Surrogate-model predictions

estimated HSE06 gives C on Si's site next to Pd on Si's site in c-Si (remark: shallow levels aren't counted) a location of ε(0/-1) above the valence band edge of 0.95 eV.
ML-HSE06 predicts that a nearest-neighbor pair of molybdenum in place of one aluminum atom and lutetium replacing an aluminum atom in α-Al2O3 (remark: shallow levels aren't counted) has a -2/-3 ionization level above the VBM of 7.95 eV.
surrogate r2SCAN gives As on O moving with a neighbouring V_O with charge +3 in ZrO2 (tetragonal) an energy barrier for diffusion (excluding formation) of 1.84 eV.
ML-predicted r2SCAN predicts that C on Ni moving with a neighbouring V_Ni in NiSi2 (Fm-3m) (fluorite-type) has a migration barrier of 2.81 eV.
ML-HSE06 predicts that the N interstitial next to B at a site normally held by Si in 4H-SiC has a binding energy of the neutral pair of 2.94 eV.
estimated HSE06 predicts that a complex of W replacing a Hf atom and a Cu interstitial in monoclinic HfO2 (P21/c) (remark: shallow levels aren't counted) has a -2/-3 thermodynamic level (from VBM) of 5.36 eV.
surrogate r2SCAN gives the +2 state of Si on interstitial sites in C (diamond-cubic) a rate-limiting migration barrier of 3.51 eV.
surrogate HSE06 predicts that Re on W's site next to interstitial Cu in 2H-WSe2 (P63/mmc) has an association energy for Re_W(0) + Cu_i(0) → Re_W–Cu_i(0) of 0.52 eV.
ML-predicted HSE06 gives one As atom in place of a host O atom paired with Hf on the Y sublattice at nearest-neighbour distance in bixbyite Y2O3 (remark: shallow levels aren't counted) a transition level above valence band (+6/+4) of 0.82 eV.
surrogate r2SCAN predicts that vacancy-assisted C on N sites (with V_N), q = -2 in β-Si3N4 has a diffusion barrier of 4.68 eV.
ML-HSE06 gives an extra, interstitial nickel atom beside a Nb_Ga substitution in wurtzite GaN a Fermi-level-dependent binding energy at the conduction band's bottom of 0.54 eV.
ML-estimated HSE06 gives a vacancy left by a missing Sc atom and the Sn-on-Sc substitution side by side in cubic Sc2O3 (Ia-3) an energy gain upon Sn_Sc(+1) + v_Sc(0) → Sn_Sc–v_Sc(+1) of 0.37 eV.
estimated r2SCAN predicts that Sb(i), q = +1 in rutile GeO2 has a migration barrier of 1.01 eV.
ML-HSE06 predicts that a defect pair of substitutional Sr on the Ga site and the vanadium interstitial in 3C-GaP has an association energy for (Sr$_{\mathrm{Ga}}$-vanadium$_{\mathrm{i}}$)$^{•}$ formed from Sr$_{\mathrm{Ga}}$′ + vanadium$_{\mathrm{i}}^{••}$ (positive = bound) of 1.12 eV.
surrogate HSE06 predicts that the nearest-neighbour configuration of Y on the Hf sublattice and substitutional Be on the Si site in hafnon, HfSiO4 (remark: shallow levels aren't counted) has a position of the -1/-2 level above the VBM of 1.88 eV.
ML-predicted HSE06 predicts that gallium replacing a germanium atom next to titanium on the germanium site in Ge-I has a binding energy with pair and constituents neutral of -0.02 eV.
ML-predicted HSE06 predicts that a complex of Si substituting for B and a Sn_B substitution in cubic BN has a neutral binding energy of 1.62 eV.
ML-predicted HSE06 predicts that Te at an O site beside S on the O site in β-Ga2O3 has a binding energy of the neutral pair of 0.2 eV.
ML-estimated HSE06 predicts that the Zr_Hf-Be_i complex in HfZrO4 (Pc) (an ordered alloy) (remark: shallow levels aren't counted) has a transition level above valence band (-1/-2) of 5.21 eV.
estimated HSE06 gives a nearest-neighbor pair of Sr replacing a Ti atom and Nb in place of one Ti atom in anatase TiO2 (I41/amd) (remark: shallow levels aren't counted) a transition level above valence band (+1/-1) of 1.29 eV.
ML-HSE06 predicts that Na on In's site next to interstitial O in bixbyite In2O3 has a charge-conserving binding energy for Na_In(0) + O_i(+2) → Na_In–O_i(+2) of 1.9 eV.
ML-HSE06 gives an Al_La substitution paired with substitutional C on the La sublattice in hexagonal La2O3 (remark: shallow levels aren't counted) a E(+3/+2) − E_VBM of 0.58 eV.
surrogate HSE06 predicts that magnesium substituting for aluminum next to an extra, interstitial nitrogen atom in wurtzite AlN (remark: shallow levels aren't counted) has a transition level above valence band (+2/+1) of 0.84 eV.
estimated HSE06 predicts that N_int^-1 in YOF (R-3m) (rhombohedral) has a migration barrier of 1.52 eV.